Q: What does ML-r2SCAN+rVV10 and r2SCAN give for PbMo2Se2S4 in P3m1, #156?
A: The total intensity of the IR-active modes is 483 km/mol.